Output of a DFT surrogate (not first-principles results).

Nb$_2$Si$_2$O$_9$ on WS$_2$ monolayer by ML-r2SCAN with hybrid band edges (remark: a learned potential made the glass; this method failed a lab check) -> conduction band offset (barrier for electrons) 0.4 eV
Nd$_{0.6}$Al$_{0.4}$O$_{1.5}$ on InP by ML-r2SCAN with hybrid band edges (remark: a learned potential made the glass; this method failed a lab check; 4f levels left out) -> conduction band offset (barrier for electrons) 2.6 eV
Y$_2$O$_3$ on GaSb by ML-r2SCAN with hybrid band edges (remark: a learned potential made the glass; this method failed a lab check) -> conduction band offset (barrier for electrons) 2.0 eV
Y$_{0.9}$Ga$_{0.1}$O$_{1.5}$ on GaN by ML-r2SCAN with hybrid band edges (remark: a learned potential made the glass; this method failed a lab check) -> conduction band offset (barrier for electrons) 1.3 eV
Pr$_{0.7}$Ga$_{0.3}$O$_{1.5}$ on Si by ML-r2SCAN with hybrid band edges (remark: a learned potential made the glass; this method failed a lab check; 4f levels left out) -> conduction band offset (barrier for electrons) 1.5 eV
Ba$_2$Y$_2$O$_5$ on InSb by ML-r2SCAN with hybrid band edges (remark: a learned potential made the glass; this method failed a lab check) -> conduction band offset (barrier for electrons) 2.7 eV
amorphous Hf0.7Al0.3O1.35N0.34 on monolayer MoS2 by ML-r2SCAN with hybrid band edges (remark: a learned potential made the glass; this method failed a lab check) -> conduction band offset (barrier for electrons) 2.1 eV
amorphous Hf0.8Sr0.2O1.8 on SiGe by ML-r2SCAN with hybrid band edges (remark: a learned potential made the glass; this method failed a lab check) -> conduction band offset (barrier for electrons) 2.2 eV
Pr$_{0.5}$B$_{0.5}$O$_{0.33}$N$_{0.78}$ on 4H-SiC by ML-r2SCAN with hybrid band edges (remark: a learned potential made the glass; this method failed a lab check; 4f levels left out) -> conduction band offset (barrier for electrons) 0.1 eV
amorphous Ta0.5Si0.5O1.37N0.59 on GaN by ML-r2SCAN with hybrid band edges (remark: a learned potential made the glass; this method failed a lab check) -> conduction band offset (barrier for electrons) 1.4 eV
amorphous La0.6Hf0.4O1.7 on Si by ML-r2SCAN with hybrid band edges (remark: a learned potential made the glass; this method failed a lab check) -> conduction band offset (barrier for electrons) 1.8 eV
ZrZnO$_3$ on InGaAs$_2$ by ML-r2SCAN with hybrid band edges (remark: a learned potential made the glass; this method failed a lab check) -> conduction band offset (barrier for electrons) 2.0 eV
Nb$_{0.9}$Si$_{0.1}$O$_{2.45}$ on Si by ML-r2SCAN with hybrid band edges (remark: a learned potential made the glass; this method failed a lab check) -> conduction band offset (barrier for electrons) 0.2 eV
La$_{0.8}$Hf$_{0.2}$O$_{1.6}$ on GaN by ML-r2SCAN with hybrid band edges (remark: a learned potential made the glass; this method failed a lab check) -> conduction band offset (barrier for electrons) 1.8 eV
amorphous Y0.7Hf0.3O1.65 on monolayer WS2 by ML-r2SCAN with hybrid band edges (remark: a learned potential made the glass; this method failed a lab check) -> conduction band offset (barrier for electrons) 3.0 eV
amorphous Ti0.9Dy0.1O1.95 on GaN by ML-r2SCAN with hybrid band edges (remark: a learned potential made the glass; this method failed a lab check; 4f levels left out) -> conduction band offset (barrier for electrons) 0.7 eV